Surrogate-model predictions

| Compound | Functional | Remark | Work of separation [J/m²] |
|---|---|---|---|
| zirconium dihydride (101)/palladium monogermanide (101) junction | ML-estimated r2SCAN+rVV10 | - | 2.2 |
| P63mc Ru7B3(0001) on P-3m1 TiTe2(0001) | ML-estimated r2SCAN+rVV10 | - | 2.3 |
| iridium monosilicide (011)/scandium diboride (11$\bar{2}$0) junction | ML-estimated r2SCAN+rVV10 | - | 4.8 |
| titanium trisulfide (10$\bar{1}$)/rubidium hexachloroplatinate (110) junction | ML-estimated r2SCAN+rVV10 | - | 0.3 |
| P4/mmm FePt(100) on I41/a CaMoO4(101) | ML-estimated r2SCAN+rVV10 | this method failed a lab check: work of separation | 0.9 |
| AuSn$_{4}$(110)/Y$_{6}$WO$_{12}$(01$\bar{1}$2) junction | ML-estimated r2SCAN+rVV10 | this method failed a lab check: work of separation | 1 |
| YGe$_{3}$(001)/lead(111) junction | ML-estimated r2SCAN+rVV10 | - | 1.1 |
| indium tantalate (010) with a strontium(001) overlayer | ML-estimated r2SCAN+rVV10 | this method failed a lab check: a work of adhesion's change between two substrates | 2.2 |
| P63/mcm Hf5Si3(10-10) on Fm-3m Pt(110) | ML-estimated r2SCAN+rVV10 | - | 6.2 |
| barium telluride (100)/yttrium pyrogermanate (001) junction | ML-estimated r2SCAN+rVV10 | - | 0.8 |
| Fm-3m SnF3(110) on I4/mcm KN3(001) | ML-estimated r2SCAN+rVV10 | - | 0.4 |
| ScRh$_{3}$(111)/CaMg$_{2}$Sb$_{2}$(0001) junction | ML-estimated r2SCAN+rVV10 | this method failed a lab check: work of separation | 1.9 |
| Cd(0001) on ZrO2(110) (polar orthorhombic hafnia structure) | ML-estimated r2SCAN+rVV10 | this method failed a lab check: a work of adhesion's change between two substrates | 0.7 |
| ThIr$_{5}$(10$\bar{1}$0)/Zr$_{3}$Te(110) junction | ML-estimated r2SCAN+rVV10 | - | 5.7 |
| R-3m Bi2Te3(0001) on P-6m2 GaSe(0001) | ML-estimated r2SCAN+rVV10 | - | 0.2 |
| thallium antimony telluride (0001)/AgScO$_{2}$(01$\bar{1}$2) junction | ML-estimated r2SCAN+rVV10 | - | 0.3 |